Approximate values from a learned model for materials that may not exist:

1. tetragonal CaGa6Ti2 [P4mm]: ML-r2SCAN D(EF) 0.35 per eV per atom
2. tetragonal FeCo2Ni3Sn4 [P-4m2]: ML-r2SCAN D(EF) 0.48 per eV per atom
3. Sc6NiTc2 [Fmmm]: ML-r2SCAN D(EF) 0.69 per eV per atom
4. triclinic Mg4Zr5In2Ag3Pd16 [P-1]: ML-r2SCAN D(EF) 0.40 per eV per atom